{"compound": "Ge₁₈H₂₀O₄", "space_group": "P-1", "method": "ML-r2SCAN+rVV10", "electron effective mass m* [mₑ]": 0.73}
{"compound": "Tl3YbO3", "space_group": "P-1", "method": "ML-r2SCAN+U", "electron effective mass m* [mₑ]": 7.3}
{"compound": "K₂MgGeS₄", "space_group": "I-4", "method": "ML-DFT (r2SCAN)", "electron effective mass m* [mₑ]": 0.93}
{"compound": "MgMnF₅", "space_group": "P2₁/c", "method": "ML-DFT (r2SCAN)", "electron effective mass m* [mₑ]": 9.2}
{"compound": "Rb₂KCa₃H₉", "space_group": "R-3m", "method": "ML-DFT (r2SCAN)", "electron effective mass m* [mₑ]": 0.69}
{"compound": "Cs8Sr3Mn6SnSe15", "space_group": "C2/m", "method": "ML-r2SCAN+rVV10", "electron effective mass m* [mₑ]": 2.53}
{"compound": "Tl₂InBr₅", "space_group": "I4mm", "method": "ML-r2SCAN+rVV10", "electron effective mass m* [mₑ]": 0.64}
{"compound": "La4As2O3S6", "space_group": "P1", "method": "ML-DFT (r2SCAN)", "electron effective mass m* [mₑ]": 1.69}
{"compound": "Ba₁₀CaSn₁₂", "space_group": "I-43m", "method": "ML-DFT (r2SCAN)", "electron effective mass m* [mₑ]": 1.03}
{"compound": "Na₂LiRhCl₆", "space_group": "P-3m1", "method": "ML-DFT (r2SCAN)", "electron effective mass m* [mₑ]": 2.38}
{"compound": "Pb3TiO5", "space_group": "Pmm2", "method": "ML-r2SCAN+rVV10", "electron effective mass m* [mₑ]": 0.64}
{"compound": "BaAu₂(SO₄)₄", "space_group": "C2/c", "method": "ML-DFT (r2SCAN)", "electron effective mass m* [mₑ]": 17.4}
{"compound": "GaV₃O₉", "space_group": "C2/c", "method": "ML-DFT (r2SCAN)", "electron effective mass m* [mₑ]": 3.8}
{"compound": "CuAl2SbO6", "space_group": "R3", "method": "ML-r2SCAN+rVV10", "electron effective mass m* [mₑ]": 0.40}
{"compound": "Mg₅ZnPSe₄S₄", "space_group": "P-1", "method": "ML-r2SCAN+rVV10", "electron effective mass m* [mₑ]": 0.86}
{"compound": "Sr3MnRu2O9", "space_group": "P-3m1", "method": "ML-r2SCAN+U", "electron effective mass m* [mₑ]": 2.72}
{"compound": "Y2InVO7", "space_group": "Imma", "method": "ML-DFT (r2SCAN)", "electron effective mass m* [mₑ]": 2.15}
{"compound": "Ba9Cu2As2Br2O6", "space_group": "P-1", "method": "ML-DFT (r2SCAN)", "electron effective mass m* [mₑ]": 0.97}
{"compound": "Nb₂TeSe₃I₄", "space_group": "P-1", "method": "ML-r2SCAN+rVV10", "electron effective mass m* [mₑ]": 1.66}
{"compound": "KBaNb₂PS₁₁", "space_group": "P2/m", "method": "ML-r2SCAN+rVV10", "electron effective mass m* [mₑ]": 4.8}
{"compound": "CCl₃F", "space_group": "Pnma", "method": "ML-r2SCAN+rVV10", "electron effective mass m* [mₑ]": 3.0}
{"compound": "BaV₁₃O₁₈", "space_group": "P1", "method": "ML-r2SCAN+U", "electron effective mass m* [mₑ]": 17.0}
{"compound": "Sn13H14Tc2O6", "space_group": "P1", "method": "ML-r2SCAN+rVV10", "electron effective mass m* [mₑ]": 1.57}
{"compound": "RbNbO3", "space_group": "P4mm", "method": "ML-DFT (r2SCAN)", "electron effective mass m* [mₑ]": 0.55}
{"compound": "Ba₄ZnSn₁₁O₁₆", "space_group": "Pm", "method": "ML-r2SCAN, without spin-orbit coupling, over all directions", "electron effective mass m* [mₑ]": 0.93}
{"compound": "ZnMo₂O₇", "space_group": "R-3", "method": "ML-DFT (r2SCAN)", "electron effective mass m* [mₑ]": 6.1}
{"compound": "Cs₂LiSbCl₆", "space_group": "Fm-3m", "method": "ML-r2SCAN+rVV10", "electron effective mass m* [mₑ]": 0.68}
{"compound": "Si₂GeSe₃S₉", "space_group": "Pbcm", "method": "ML-r2SCAN+rVV10", "electron effective mass m* [mₑ]": 1.41}
{"compound": "Li₄CoTeO₆", "space_group": "C2", "method": "ML-r2SCAN+U", "electron effective mass m* [mₑ]": 0.61}
{"compound": "Pb₄Sb₆S₁₃", "space_group": "C2/m", "method": "ML-r2SCAN+rVV10", "electron effective mass m* [mₑ]": 0.39}
{"compound": "CaSnF4", "space_group": "I41/amd", "method": "ML-r2SCAN+rVV10, without spin-orbit coupling, over all directions", "electron effective mass m* [mₑ]": 0.77}
{"compound": "ordered Sn₀.₂₅Ge₀.₇₅S", "space_group": "R3", "method": "ML-DFT (r2SCAN)", "electron effective mass m* [mₑ]": 0.63}